Among its properties, N$_2$Pr has an ML-estimated band gap of 0.09 eV.